Machine-learning estimates, not calculations

With ML-predicted HSE06, we obtain for a single Cd atom replacing Ga immediately neighbouring interstitial Li in zinc-blende GaSb a binding energy (positive if they attract) (between neutral defects) of 1.11 eV.